Learned estimates of DFT results for known or invented materials

ML-r2SCAN run on Ti3Pd5 on O-terminated diamond(111) finished: interfacial energy = -5.50 J/m²